Estimates for ideal, clean interfaces

P63/mmc Pm(0001) on Fd-3m C(111)
functional: ML-predicted r2SCAN+rVV10
remark: this method failed a lab check: work of separation
work per unit area to separate the interface into two free surfaces: 3.77 J m-2